CaAg2RhF8 (calcium silver rhodium fluoride) (No. 10)
functional: ML-r²SCAN
plasma frequency: 0.75 eV

Cr3Mn3SrBa2S9 (No. 63)
functional: ML-r²SCAN
plasma frequency: 0.92 eV

Ta3CrPd33Se12 (P-3m1)
functional: ML-r2SCAN+rVV10
plasma frequency: 2.00 eV

Zr3TiC4 (Cmmm)
functional: ML-r²SCAN
plasma frequency: 3.36 eV

Mo6CrRu3N2 (molybdenum chromium ruthenium nitride) (No. 4)
functional: ML-r²SCAN
plasma frequency: 2.06 eV

ScMgHfFe (P4mm)
functional: ML-r²SCAN
plasma frequency: 3.17 eV

PaRu2Ge2 (protactinium ruthenium germanide) (No. 139)
functional: ML-r2SCAN, from the Fermi surface
mean plasma frequency: 3.79 eV

GeFe4Al (No. 65)
functional: ML-r²SCAN
plasma frequency: 4.61 eV

Y5Pd2Te2 (yttrium palladium telluride) (No. 190)
functional: ML-r²SCAN
plasma frequency: 1.85 eV

WTi5 intermetallic (No. 191)
functional: ML-r²SCAN
plasma frequency: 3.35 eV

IrOsPd2Rh intermetallic (No. 12)
functional: ML-r²SCAN
plasma frequency: 5.36 eV

TiFeC (titanium iron carbide) (No. 189)
functional: ML-r²SCAN
plasma frequency: 2.62 eV

Mg2CuAu9 intermetallic (No. 123)
functional: ML-r²SCAN
plasma frequency: 7.25 eV

Sm2Pt3Ti5 intermetallic (No. 72)
functional: ML-r²SCAN
plasma frequency: 1.88 eV

Y2Pd6Si (yttrium palladium silicide) (No. 166)
functional: ML-r²SCAN
plasma frequency: 3.91 eV

AlFe12Cu3 intermetallic (No. 71)
functional: ML-r²SCAN
plasma frequency: 5.24 eV

Au3Nb2 intermetallic (No. 164)
functional: ML-r²SCAN
plasma frequency: 5.00 eV

Ni2CuSi2 (nickel copper silicide) (No. 15)
functional: ML-r²SCAN
plasma frequency: 4.32 eV

Co5IrPt4 intermetallic (No. 123)
functional: ML-r²SCAN
plasma frequency: 5.83 eV

Ta4BiGaC2 (tantalum bismuth gallium carbide) (No. 187)
functional: ML-r²SCAN
plasma frequency: 4.65 eV

Sc2NiS (scandium nickel sulfide) (No. 63)
functional: ML-r²SCAN
plasma energy in r2SCAN: 3.29 eV

Ti9In3C2 (titanium indium carbide) (No. 164)
functional: ML-r²SCAN
plasma frequency: 1.80 eV

Zn2FePt intermetallic (No. 123)
functional: ML-r²SCAN
plasma frequency: 4.71 eV

Nb3Se2 (I4/mmm)
functional: ML-r²SCAN
plasma frequency: 4.18 eV

Y4Sn3Se (yttrium tin selenide) (No. 139)
functional: ML-r2SCAN, from the Fermi surface
mean plasma frequency: 3.29 eV

Mg2AgTi4 intermetallic (No. 12)
functional: ML-r²SCAN
plasma frequency: 2.37 eV

Pa3Ni2SiAu3 (No. 189)
functional: ML-r2SCAN, from the Fermi surface
mean plasma frequency: 2.15 eV

Y2AuGe (Pmma)
functional: ML-r²SCAN
plasma frequency: 3.36 eV

Y25Zn20Mo3W2 intermetallic (No. 2)
functional: ML-r²SCAN
plasma frequency: 1.62 eV

Ti2WGe6 (titanium tungsten germanide) (No. 21)
functional: ML-r²SCAN
plasma frequency: 3.76 eV

IrInSb (F-43m)
functional: ML-r²SCAN
plasma frequency: 5.98 eV

Cu2SbAl (No. 123)
functional: ML-r²SCAN
plasma frequency: 7.39 eV